A fitted model's guesses for possibly hypothetical materials

ML-r²SCAN with spin–orbit coupling predicts that BaZnBe$_{2}$H$_{8}$ (space group C2/m, No. 12) has a valence spin splitting coefficient α of 0.0000 eV Å.
ML-r²SCAN with spin–orbit coupling gives Ra$_{3}$Cu$_{2}$H$_{12}$ (space group P-3m1, No. 164) a valence spin splitting coefficient α of 0.0000 eV Å.